At the ML-hybrid DFT (HSE06) level, Al on Si's site in CaMgSi2O6 (C2/c) (remark: further charges may be stable) shows a (0/−1) CTL above the VBM of 1.4 eV.